Crystal, Functional, Remark, Result
"In0.5Ga0.5As0.9375Sb0.0625/Cd0.1875Mg0.8125S0.125Se0.875, pseudomorphic on In0.375Al0.625As(001)", ML-HSE06 + spin-orbit coupling, this method failed a lab check, electron barrier from the first layer into the second 0.73 eV
"HfO2 (011) (Pbca) on tetragonal CuAlS2 (101), fit 2", ML-r2SCAN+rVV10 with HSE06 band edges, -, valence offset (film less substrate) -3.08 eV